ML estimates for possibly hypothetical materials (not calculations).

* rhombohedral Bi$_{6}$SiTe$_{10}$ (R$\bar{3}$m): ML-r²SCAN electronic permittivity by r2SCAN 26.7
* orthorhombic Fe$_{2}$Te$_{3}$ (ferric telluride) (Pbcn): ML-r²SCAN formation energy 0.01 eV/atom
* triclinic Cs$_{4}$Fe$_{7}$O$_{19}$Sr$_{6}$ (P$\bar{1}$): ML-r2SCAN+U hole mass 19.8 m_e
* interface of β-AlIn$_{0.25}$Ga$_{0.75}$O$_{3}$ with β-Al$_{1.5}$Ga$_{0.5}$O$_{3}$, ($\bar{2}$01) orientation, at the in-plane lattice constant of β-AlGaO$_{3}$: an ML model of a dielectric-dependent hybrid+SOC (remark: this method failed a lab check) electron barrier from the first layer into the second 0.66 eV
* rhombohedral CoO$_{6}$PtSc$_{2}$ (R$\bar{3}$), at a temperature of 300 K: ML-r²SCAN isotopically pure lattice thermal conductivity 10.2 W/(m K)
* amorphous Nb0.7Ba0.3O2.05 on Si: ML-r2SCAN with hybrid band edges (remark: a learned potential made the glass; this method failed a lab check) electron barrier 0.62 eV
* interface of In$_{0.1875}$Ga$_{0.8125}$As$_{0.4375}$Sb$_{0.5625}$ with InAs, (001) orientation, at the in-plane lattice constant of Al$_{0.6875}$Ga$_{0.3125}$Sb: ML-HSE06+SOC (remark: this method failed a lab check) electron barrier from the first layer into the second -0.40 eV
* amorphous Si79Sc21 oxynitride with 36% N: ML-HSE (remark: a learned potential made the glass) estimated gap with tail states 4.25 eV
* Ba6SrBi3F8 (P4/mmm): ML-GGA-PBEsol bulk modulus 43.6 GPa
* trigonal GeInS$_{4}$Y (P$\bar{3}$m1): ML-HSE estimated band gap 1.43 eV
* orthorhombic Ca$_{2}$SnTe$_{4}$ (Pnma): ML-r2SCAN+rVV10 (remark: without LO-TO splitting) highest zone-center phonon 228 cm-1
* (213) tetragonal Rh$_{2}$Si$_{2}$Y surface (I$\bar{4}$): ML-r²SCAN surface energy 1.66 J/m2
* triclinic ClH$_{6}$N$_{3}$O$_{2}$Sc$_{5}$ (P$\bar{1}$): ML-r2SCAN+rVV10 hole mass 4.2 m_e
* monoclinic K$_{2}$S$_{6}$Tc$_{3}$ (C2/c), neutral K-site vacancy, K-rich conditions: ML-r2SCAN+rVV10 formation energy 2.96 eV
* ω-hafnium metal, isolated Au solute atom: ML-r²SCAN heat of solution from its element -0.45 eV
* Be4Cd2Ga3Cu3Se4S8 (Cm): ML-r²SCAN estimated band gap 1.45 eV